Surrogate-model predictions

crystal & functional & work of separation per unit area [J/m^2] \\
\hline
ZrTe3(10-1) [P21/m] with a Bi(0001) [R-3m] overlayer & ML-r2SCAN+rVV10 & 0.4 \\